# Predictions of a model fitted to DFT for real and hypothetical materials

Within ML-r²SCAN, BaCaBiSbO6(001) (P222) is found to have an adsorption energy of H by r2SCAN of -0.1 eV.
the interface between Mg0.5Si0.5O0.91N0.39 and GaN was studied in ML-r2SCAN with hybrid band edges (remark: a learned potential made the glass; this method failed a lab check), where its electron barrier equals 2.3 eV.
amorphous Al19Ge2Se73S6 was studied in an ML model of a learned potential, where its density equals 3.8 g/cm³.
Within ML-r2SCAN+rVV10 with HSE06 band edges, Sn on In's site in InAl4Sb5 (Imm2) (remark: further charges may be stable) is found to have a transition level above valence band (+1/0) of 1.2 eV.
H_i in InSb (indium(III) antimonide) (F-43m) was studied in an ML model of the study of a defect (r2SCAN, against HSE06's band edges) (remark: further charges may be stable), where its defect's formation energy in mid-gap, under the growth that favours it equals 1.6 eV.
Within ML-r2SCAN, quasi-harmonic to first order, CuIn4SnS8 (R3m) is found to have a mean linear thermal expansion at 300 K by r2SCAN of 12 10⁻⁶/K.
Within ML-r2SCAN+rVV10, amorphous La46Si32Al22 oxide (remark: a learned potential made the glass) is found to have a density of 4.6 g/cm³.
Within ML-r²SCAN, CrHfTiO7 (P2/c) (remark: without LO-TO splitting) is found to have a highest zone-center phonon of 993 cm-1.
NiIr3Si2 (P21/m) was studied in ML-r²SCAN, where its plasma frequency equals 3.6 eV.
the crystalline Nb3W/HfO2 interface, with 4.5 interfacial O atoms per nm² was studied in ML-r²SCAN (remark: a learned potential made the glass), where its unrelaxed work of separation equals 3.3 J/m².
SrBiSe3 (C2/m) was studied in ML-r2SCAN+rVV10, where its bulk modulus equals 38 GPa.
F-43m SiC(110) on P-62m Pd2Si(10-10) was studied in ML-r2SCAN+rVV10 (remark: this method failed a lab check), where its work of separation equals 3.1 J/m².